bcc W, isolated Ti impurity by ML-r2SCAN meta-GGA -> heat of solution from its element -0.75 eV
V in #191, isolated Au impurity by ML-r2SCAN meta-GGA -> heat of solution from its element -0.58 eV
Sn in #141, isolated Ba impurity by ML-r2SCAN meta-GGA -> heat of solution from its element -1.16 eV
Cu in #225, isolated Si impurity by ML-r2SCAN meta-GGA -> heat of solution from its element -0.22 eV